Values estimated by a neural network (not calculations):

Q: What does ML-r2SCAN with HSE06 band edges give for Ti3Cu4 on BP(110) (remark: this method failed a lab check)?
A: The electron barrier is 1.18 eV.

Task: estimate the ML-PBEsol + spin-orbit coupling result for FeInSi2 in P4/nmm.
Answer: phonon-limited resistivity at 300 K 30.6 μΩ cm

Q: What does ML-DFT-HSE06 give for AgCd2AlTe4(100) in I-42m (from the bulk band edges)?
A: The ionization energy is 5.86 eV.

Task: estimate the ML-DFT-r2SCAN result for Sn2MgF6 in P42/ncm.
Answer: hole mass 2.82 m_e

Task: estimate the ML-r2SCAN+U and HSE06 result for Ac2O3 in Cmcm.
Answer: electronic permittivity 4.02

Task: estimate the ML-r2SCAN+rVV10 result for α-MoGe2(100) deposited on SiO2(101) (P41212) (remark: this method failed a lab check).
Answer: work of separation 1.95 J/m²

Q: What does ML-r2SCAN+rVV10 give for amorphous Ni73Zn16Ba11 oxide (remark: a learned potential made the glass)?
A: The formation energy is -1.56 eV/atom.

Task: estimate the ML-HSE06 + spin-orbit coupling result for the GaP0.1875As0.8125/In0.125Al0.875As0.875P0.125 heterojunction on GaAs(001) (remark: this method failed a lab check).
Answer: hole barrier from the first layer into the second 0.45 eV

Q: What does ML-DFT-r2SCAN give for Ti4CuNi in C2/c?
A: The bulk modulus is 134 GPa.

Q: What does ML-r2SCAN+rVV10 with HSE06 band edges give for O on As's site in Ba3As14 in P21/c (in the growth that favours it most) (remark: further charges may be stable)?
A: The formation energy with Fermi level in mid gap is 1.81 eV.

Q: What does ML-r2SCANh give for Hf6Nb2O17 in C2?
A: The electronic permittivity is 4.76.

Q: What does ML-r2SCAN with HSE06 band edges give for a Ca-site vacancy in CaTiO3 in C2221 (growth conditions giving the lowest defect formation energy) (remark: further charges may be stable)?
A: The formation energy with Fermi level in mid gap is 1.33 eV.